crystal; space group; system; functional; remark; result
Mn2Sc2S5; No. 12; -; ML-r2SCAN+rVV10; without LO-TO splitting; highest zone-center phonon frequency 342 cm⁻¹
Ba3InSe4Br; I4/mcm; Dy on Ba's site; ML-r2SCAN+rVV10 with HSE06 band edges; "further charges may be stable; 4f levels left out"; transition level above valence band (0/-1) 2.7 eV
Zr6ReSn18H11N38; No. 1; -; ML-GW (G0W0@r2SCAN); -; estimated band gap 1.2 eV
Sr4GaAsSe4; No. 36; (010) face; ML-r²SCAN; -; ionization potential 3.6 eV